Q: What does ML-r²SCAN+rVV10 give for Sr4AsPBr2 in P2/m, #10?
A: The bulk modulus is 33.6 GPa.

Q: What does ML-DFT-r2SCAN give for magnesium gadolinium fluoride (MgGdF5) in C2/c, #15?
A: The bulk modulus is 97 GPa.